Estimates, from a fitted model

# ML-estimated heat of formation [eV atom⁻¹]; ML-estimated Debye temperature [K]
IrMgF6 is -2.4 289
Rb5Ge4F21 (P21) is -2.9 233
AgNO4 is -0.07 191
AgAl2Sc3O8 is -3.3 553
HfAl0.2Zn2.8 is -0.31 309
C6Br6 is 0.10 168
FeH12Cl3O6 is -1.0 320
Al8SbO11 is -3.2 690
Hf2Pr is -0.08 185
K2Ca3Al2H3F11 is -3.2 458
PbClI is -0.9 121
FeCd is 0.15 277
Bi3Zn5Br19 is -0.9 129
Ag7SbS6 is -0.16 158
Mo0.7W0.3N0.86 is -0.45 547
Mo4Sn2P6O25 is -2.2 419